Learned estimates of DFT results (not first-principles results).

InGaAs (In fraction 0.875)–InGaAs (In fraction 0.3125) heterointerface, coherently strained to (110)-oriented In$_{0.77}$Ga$_{0.23}$P by ML-HSE06 with spin–orbit coupling (remark: this method failed a lab check) => hole barrier from In$_{0.875}$Ga$_{0.125}$As into In$_{0.3125}$Ga$_{0.6875}$As 0.24 eV
glassy Ti$_{0.39}$Si$_{0.37}$Nb$_{0.24}$O$_{2.12}$ by ML-r²SCAN+rVV10 (remark: a learned potential made the glass) => mass density ρ$_m$ 3.31 g cm⁻³
Cd$_5$Sb$_2$O$_{10}$ (Cc) by ML-DFT (r2SCAN) (remark: without LO-TO splitting) => highest-frequency Γ mode without LO–TO splitting 721 cm-1
BP(111)B [F-43m] grown on RbErO$_2$(0001) [R-3m] by ML-r²SCAN+rVV10 with HSE06 band edges (remark: 4f levels left out) => hole barrier from BP into RbErO$_2$ -0.07 eV
AcPS$_4$(101) (I4$_1$/acd), from the bulk band edges by ML-hybrid DFT (HSE06) => ionization potential 6.51 eV
Al(111)/Hf-terminated SrHfO$_3$(101) stack by ML-r²SCAN+rVV10 with HSE06 band edges => Schottky barrier to the conduction band 1.87 eV
RbCe3HgO7 (C2/m) by ML-DFT (r2SCAN) => ε$_{elec}$ from r2SCAN 4.82
EuCo$_2$F$_6$ (P-31m) by ML-r²SCAN+U and HSE06 => clamped-ion dielectric permittivity ε(∞) 2.36
Im-3m K(100) on F-43m BP(111)B by ML-r²SCAN+rVV10 (remark: this method failed a lab check) => ideal work of separation 1.39 J/m^2
Mn3NiPd12 (P4/mmm) by ML-DFT (r2SCAN) => estimated energy band gap 0.00 eV
LuAsS$_4$ (I4$_1$/a), arsenic self-interstitial by ML-r²SCAN with HSE06 band edges (remark: further charges may be stable) => E(0/+1) - E$_{VBM}$ 1.48 eV
Li$_2$CuNbS$_4$ (I-4) by ML-DD-RSH-CAM with spin-orbit coupling => estimated energy band gap 3.45 eV